Estimated by a model fitted to DFT

{"compound": "monoclinic HfO₂", "system": "Y–Na complex (Y_{Hf}–Na_{Hf})", "method": "surrogate hybrid DFT (HSE06)", "binding energy (positive if they attract) (Na_Hf(-3) + Y_Hf(-1) → Na_Hf–Y_Hf(-4)) [eV]": -0.56}